Q: What does ML-r²SCAN+rVV10 give for non-crystalline Ta0.94K0.06O2.38 (remark: a learned potential made the glass)?
A: The elastic modulus (E) is 86 GPa.

Q: What does ML-r2SCAN meta-GGA give for SrPtZn2Ga (space group #44)?
A: The plasma frequency is 5.49 eV.

Task: estimate the ML-HSE06 hybrid DFT result for non-crystalline As5Ga17Se65Si13 (remark: a learned potential made the glass).
Answer: predicted Eg (without band tails) 2.39 eV

Task: estimate the ML-r²SCAN+rVV10 result for AuCr2Te4 (space group Fd-3m).
Answer: predicted E_gap 0.00 eV

Q: What does ML-r2SCAN meta-GGA give for TiRh3 (space group #139)?
A: The plasma frequency is 5.19 eV.

Q: What does ML-r²SCAN+rVV10 give for non-crystalline Ca0.95Ti0.05O1.05 (remark: a learned potential made the glass)?
A: The density is 2.93 g/cm3.

Q: What does ML-r2SCAN meta-GGA give for amorphous Co68B24Ta8 (remark: a learned potential made the glass; the modulus is about 15% above a fully relaxed glass's)?
A: The elastic modulus (E) is 198 GPa.

Task: estimate the ML-HSE06 hybrid DFT result for Rb3RuH6 (space group #225).
Answer: predicted E_gap 2.28 eV

Q: What does ML-r2SCAN meta-GGA give for non-crystalline B0.7La0.21Si0.09O1.545 (remark: a learned potential made the glass)?
A: The static k value is 8.1.

Q: What does ML-RPBE give for the (10-12) BaCuGe surface (space group #194)?
A: The S adsorption energy (RPBE) is -1.72 eV.

Task: estimate the ML-r²SCAN+rVV10 with HSE06 band edges result for SrNb2O6(010) on YNiBi(110).
Answer: valence band offset ΔEv (positive if lower in the substrate) -4.32 eV

Task: estimate the ML-r²SCAN+rVV10 result for the Ag(100)–ML PtSe2 interface.
Answer: unrelaxed work of separation W_sep 0.91 J/m^2

Q: What does ML-r2SCAN meta-GGA give for Sc3Au2Al (space group #227)?
A: The ΔHf is -0.74 eV atom⁻¹.

Task: estimate the ML-r2SCAN meta-GGA result for the (001) Mg4ScS5 surface (space group #139).
Answer: γ_surf 0.53 J/m^2

Task: estimate the ML-r2SCAN meta-GGA result for Pt13Ir2 (space group #2).
Answer: plasma frequency 5.68 eV

Q: What does ML-r²SCAN+rVV10 with HSE06 band edges give for Mg_Cd in MgCdTe2 (space group #115) (in the growth regime where the defect forms most readily) (remark: further charges may be stable)?
A: The formation energy with the Fermi level at midgap is -0.02 eV.

Task: estimate the ML-r2SCAN meta-GGA result for Pt3Ir2Ga4 (space group #12).
Answer: ΔHf -0.50 eV atom⁻¹

Q: What does ML-r²SCAN+rVV10 with HSE06 band edges give for N_P in SiP2 (space group #55) (remark: further charges may be stable)?
A: The (+/0) donor level above the valence band is 0.01 eV.

Task: estimate the ML-r²SCAN with HSE06 band edges result for F_Te in IrSbTe (space group #198) (in the growth regime where the defect forms most readily) (remark: further charges may be stable).
Answer: formation energy with the Fermi level at midgap 2.17 eV

Task: estimate the ML-r²SCAN with HSE06 band edges result for a CuZn/O-terminated diamond(001) stack (remark: this method failed a lab check).
Answer: Schottky barrier to the conduction band 3.56 eV

Task: estimate the ML-r2SCAN meta-GGA result for amorphous SiO2/HfO2 with an oxide layer of 75% Sc and 25% Eu (remark: a learned potential made the glass; this method failed a lab check; the HfO2 is largely crystalline).
Answer: threshold voltage shift -0.186 V

Task: estimate the ML-r2SCAN meta-GGA result for the (13-1) LiSnNb2 surface (space group #15).
Answer: work function φ 3.85 eV

Q: What does ML-r2SCAN meta-GGA give for NiCuO2 (space group #166)?
A: The bulk resistivity at room temperature is 19.8 μΩ-cm.

Task: estimate the ML-r²SCAN+rVV10 result for Rb2KYCl6 (space group Fm-3m).
Answer: ΔHf -2.46 eV atom⁻¹